Source of all values: a machine-learned model estimating the named method's output, not calculations or measurements. Some random noise has been added.

What does surrogate HSE give for the pair binding energy for neutral pair from neutral constituents (isolated defects minus complex) of the Na$_{i}$–Ti$_{i}$ pair in cubic GaAs? about 0.5 eV.
The surrogate r²SCAN+rVV10 prediction for the film-substrate work of separation (including relaxation, with the impurity remaining on the surface where it is more stable) of a film of Mo(110) on AlPO4(10-12) (berlinite structure) with 10.4 atoms/nm² of B at the interface (remark: this method failed a lab check: a work of adhesion's change between two substrates) is about 1.23 J/m².
This section concerns the La(111)/Al-terminated Ti3AlC2(0001) (312 MAX structure) boundary decorated with H at 1.33 monolayer coverage (remark: not checked against measurements), whose interfacial work of separation (both surfaces relaxed, impurity retained by the one that binds it more strongly) in surrogate r²SCAN is about 1.7 J/m².
Note on a film of Au(001) on B-terminated NbB2(0001) (aluminium diboride structure) with 8.0 B atoms per square nanometre at the interface (remark: not checked against measurements): interfacial work of separation (both surfaces relaxed, impurity retained by the one that binds it more strongly) with surrogate r²SCAN is about 1.4 J/m².
Going by surrogate r²SCAN, the relaxed separation energy per unit area for Ti(0001) deposited over 0.50 ML of S on ZnF2(100) (rutile structure) (remark: not checked against measurements) should be about 1.5 J/m².
The short answer is that the surrogate HSE binding energy (positive if they attract) (between neutral defects) for the Se-Ni pair (Se(Si)–Ni(Si)) in Si is 2.1 eV.
This section concerns the Cu–Re complex (Cu_{Zr}–Re_{Zr}) in zircon (ZrSiO4), whose binding energy E_b (neutral defects, > 0 is attractive) in surrogate HSE is 2.3 eV.
With exchange and correlation described by surrogate HSE, the pair binding energy (> 0 is attractive) for neutral defects for Hf on Si's site next to Te on O's site in α-quartz SiO2 (P3221) is 0.20 eV.
Modelling Au(001) in contact with ReB2(10-10) (rhenium diboride structure) across an interface containing 3.1 atoms of N per square nanometre (remark: this method has passed no lab check, and failed one on pairs that react) with surrogate r²SCAN+rVV10, one finds that the relaxed interfacial work of separation is 2.8 J/m².
